# Neural-network predictions for possibly hypothetical materials

[ML-r2SCAN+rVV10] cubic MgPd(110)/cubic TiC(100) stack (remark: this method failed a lab check): separation work = 2.1 J/m²